Output of a DFT surrogate for possibly hypothetical materials (not first-principles results):

When a bilayer of Ca(OH)2 is calculated with ML-r²SCAN+rVV10 (remark: this method failed a lab check), the work of separation is 0.46 J m-2.

When a bilayer of VSiSe3 is calculated with ML-r²SCAN+rVV10 (remark: this method failed a lab check), the work of separation is 0.28 J m-2.

When bilayer PdPS is calculated with ML-r²SCAN+rVV10 (remark: this method failed a lab check), the work of separation is 0.44 J m-2.

We ran ML-r²SCAN+rVV10 on a bilayer of NbReTe4 (remark: this method failed a lab check) and found that its work of separation is 0.35 J m-2.

When a bilayer of VS2I2 is calculated with ML-r²SCAN+rVV10 (remark: this method failed a lab check), the work of separation is 0.22 J m-2.

We ran ML-r²SCAN+rVV10 on a bilayer of CrAsS4 (remark: this method failed a lab check) and found that its work of separation is 0.26 J m-2.

We ran ML-r²SCAN+rVV10 on bilayer CoNiSe4 (remark: this method failed a lab check) and found that its work of separation is 0.69 J m-2.

When a bilayer of NbOsSe4 is calculated with ML-r²SCAN+rVV10 (remark: this method failed a lab check), the work of separation is 0.37 J m-2.

We ran ML-r²SCAN+rVV10 on a bilayer of NaNbCl6 (remark: this method failed a lab check) and found that its work of separation is 0.22 J m-2.

When a bilayer of Ta2PtSe6 is calculated with ML-r²SCAN+rVV10 (remark: this method failed a lab check), the work of separation is 0.34 J m-2.

We ran ML-r²SCAN+rVV10 on a bilayer of Ti2PO2 (remark: this method failed a lab check) and found that its work of separation is 0.39 J m-2.

When bilayer Mn2NiSe4 is calculated with ML-r²SCAN+rVV10 (remark: this method failed a lab check), the work of separation is 0.47 J m-2.

We ran ML-r²SCAN+rVV10 on a bilayer of PbSe (remark: this method failed a lab check) and found that its work of separation is 0.36 J m-2.

We ran ML-r²SCAN+rVV10 on a bilayer of PbAs2Te2S2 (remark: this method failed a lab check) and found that its work of separation is 0.32 J m-2.

When a bilayer of TiTe5 is calculated with ML-r²SCAN+rVV10 (remark: this method failed a lab check), the work of separation is 0.29 J m-2.

When a bilayer of FeNbTe4 is calculated with ML-r²SCAN+rVV10 (remark: this method failed a lab check), the work of separation is 0.36 J m-2.